Estimated by a model fitted to DFT

Task: estimate the ML-estimated r2SCAN+rVV10 result for Cmcm ScGe(111) on Cmc21 Ca3Ti2O7(100) (remark: this method failed a lab check: work of separation).
Answer: work of separation 1 J/m²

Task: estimate the ML-estimated r2SCAN+rVV10 result for fcc Th(110) grown on orthorhombic SrZrO3(001) (remark: this method failed a lab check: work of separation).
Answer: work of separation 1.6 J/m²

Task: estimate the ML-estimated r2SCAN+rVV10 result for cubic TiN(100) grown on cubic ThN(100).
Answer: work of separation 1.4 J/m²

Task: estimate the ML-estimated r2SCAN+rVV10 result for antifluorite Mg2Si(110) grown on orthorhombic Sb2S3(100).
Answer: work of separation 0.9 J/m²

Task: estimate the ML-estimated r2SCAN+rVV10 result for Ni(001) on ZnTiO3(10−14) (ilmenite structure) (remark: this method failed a lab check: a work of adhesion's change between two substrates).
Answer: work of separation 1.8 J/m²

Task: estimate the ML-estimated r2SCAN+rVV10 result for Pnma LaCrO3(100) on Pnma NdGaO3(001).
Answer: work of separation 3.3 J/m²

Task: estimate the ML-estimated r2SCAN+rVV10 result for tetragonal Y2Ge2O7(001) grown on P-AuBr(001).
Answer: work of separation 0.3 J/m²

Task: estimate the ML-estimated r2SCAN+rVV10 result for tetragonal ZrS(001) grown on tetragonal ZnGa2S4(100) (remark: this method failed a lab check: work of separation).
Answer: work of separation 0.8 J/m²

Q: What does ML-estimated r2SCAN+rVV10 give for cubic PmPo(100) grown on tetragonal WSi2(101)?
A: The work of separation is 1.6 J/m².

Q: What does ML-estimated r2SCAN+rVV10 give for monoclinic Pd7Se2(001) grown on CsCl-type LiTl(100)?
A: The work of separation is 2.2 J/m².

Q: What does ML-estimated r2SCAN+rVV10 give for Cmc21 Ge2ON2(100) on P4mm BaTiO3(110)?
A: The work of separation is 3.1 J/m².

Q: What does ML-estimated r2SCAN+rVV10 give for cubic RhSi(110) grown on rhombohedral Th3N4(0001) (remark: this method failed a lab check: work of separation)?
A: The work of separation is 1.9 J/m².